Output of a DFT surrogate for possibly hypothetical materials (not calculations)

When the YSn3–AlN (000-1) interface is calculated with ML-DFT-r2SCAN, the interfacial energy is 1.21 J m-2.
We ran ML-DFT-r2SCAN on the V2Ga5–AlN (10-10) interface and found that its interfacial energy is 2.17 J m-2.
When Zr3Ga2 on 3C-SiC(001) is calculated with ML-DFT-r2SCAN, the interfacial energy is 1.62 J m-2.
We ran ML-DFT-r2SCAN on the Zr–β-Ga2O3 (001) interface and found that its interfacial energy is -5.11 J m-2.